Task: estimate the ML-r²SCAN result for Au2Ag3Cu2ZnF8 (1-10) (P-1, triclinic).
Answer: γ_surf 0.41 J/m²

Q: What does ML-r2SCAN+rVV10 give for Sc6ZrGe (111) (P4/mmm, tetragonal)?
A: The γ_surf is 1.50 J/m².